Estimated by a model fitted to DFT

We ran surrogate DFT (r2SCAN) on vacancy-mediated Bi diffusion on the C sublattice in 4H-silicon carbide (q = -2) and found that its migration barrier is 4.51 eV.

We ran ML-DFT (r2SCAN) on Bi migration by the interstitial mechanism in Al2O3 [R-3c] (corundum, charge +3) and found that its migration barrier is 3.05 eV.

When vacancy-mediated Te diffusion on the C sublattice in diamond-cubic carbon (q = -2) is calculated with ML-estimated DFT (r2SCAN), the migration barrier is 9.89 eV.

We ran ML-estimated hybrid DFT (HSE06) on vacancy-mediated N diffusion on the O sublattice in monoclinic hafnium oxide (q = +1) and found that its migration barrier is 2.31 eV.

We ran ML-predicted DFT (r2SCAN) on vacancy-mediated C diffusion on the As sublattice in AlAs (aluminum arsenide) (q = -2) and found that its migration barrier is 2.56 eV.